1. Ca24RhV7O40 (space group I-4m2): ML-r2SCAN+U heat of formation -3.02 eV atom⁻¹
2. GaAs/GaSb on InP(001): ML-HSE06 + spin-orbit coupling (remark: this method failed a lab check) valence band offset E_v(GaAs) − E_v(GaSb) -0.66 eV
3. Sc3Ir2Sn3 (10-10) surface (space group P-62m): ML-r2SCAN meta-GGA work function φ 4.07 eV
4. amorphous W27Fe31Al13B29: ML-r2SCAN meta-GGA (remark: a learned potential made the glass) ΔE_form 0.03 eV atom⁻¹